Calculated results with some random noise added

Compound; Symmetry; System; Theory; Remark; Result
monoclinic HfO2; P21/c; Mg on Hf's site next to Y on Hf's site; approximate hybrid DFT (HSE06); -; association energy (> 0 is attractive) for Fermi energy at mid-gap -0.36 eV
alpha-SnO; P4/nmm; K–F defect pair (K_Sn–F_O); approximate hybrid DFT (HSE06); -; association energy (> 0 is attractive) for Fermi energy at the conduction band edge 0.12 eV
hexagonal GaN; -; Ga–B defect pair (Gaᵢ–B_Ga); approximate hybrid DFT (HSE06); B_Ga–Ga_i(+3) has rearranged away from the named sites; association energy (> 0 is attractive) for (B_Ga-Gaᵢ)³⁺ from B_Ga⁰ + Gaᵢ³⁺ 3.2 eV
monoclinic ZrO2; P21/c; Cl on O's site next to N on O's site; approximate hybrid DFT (HSE06); the host may rearrange around Cl_O–N_O(+2); association energy (> 0 is attractive) for (Cl_O-N_O)²⁺ from Cl_O⁺ + N_O⁺ -0.14 eV
β-Si₃N₄; P6₃/m; vacancy–O defect pair (V_N–O_N); approximate hybrid DFT (HSE06); the host may rearrange around O_N(0); association energy (> 0 is attractive) for (O_N-V_N)⁻ from O_N⁰ + V_N⁻ 1.54 eV
zinc-blende InP; F4̄3m; O–C defect pair (O_P–C_P); approximate hybrid DFT (HSE06); -; association energy (> 0 is attractive) for Fermi energy at mid-gap 0.5 eV
α-Al2O3; R-3c; N on O's site next to Y on Al's site; approximate hybrid DFT (HSE06); -; association energy (> 0 is attractive) for neutral pair from neutral constituents 0.32 eV
2H-WS₂; -; sulfur divacancy (V_S–V_S); approximate hybrid DFT (HSE06); -; association energy (> 0 is attractive) for (V_S-V_S)⁰ from V_S⁰ + V_S⁰ 0.28 eV
bixbyite In2O3; Ia-3; Mg on In's site next to a vacancy of In; approximate hybrid DFT (HSE06); the host may rearrange around v_In(+1); association energy (> 0 is attractive) for (Mg_In-V_In)⁰ from Mg_In⁻ + V_In⁺ 0.94 eV
monoclinic InGaZnO₄; P2/m; Li–F defect pair (Li_Zn–F_O), an ordered alloy; approximate hybrid DFT (HSE06); -; association energy (> 0 is attractive) for Fermi energy at mid-gap 0.56 eV
B4 ZnO; -; Na–N defect pair (Na_Zn–N_O); approximate hybrid DFT (HSE06); a level of Na_Zn may be missing; association energy (> 0 is attractive) for neutral pair from neutral constituents 1.14 eV
diamond-cubic Ge; Fd-3m; Sn on Ge's site next to interstitial F; approximate hybrid DFT (HSE06); -; association energy (> 0 is attractive) for (Sn_Ge-Fᵢ)⁺ from Sn_Ge⁰ + Fᵢ⁺ 0.16 eV